Q: What does ML-r2SCAN meta-GGA give for ZrCuP (Pnma)?
A: The ε2 at 1.25 eV excluding the intraband (Drude) term is 27.1.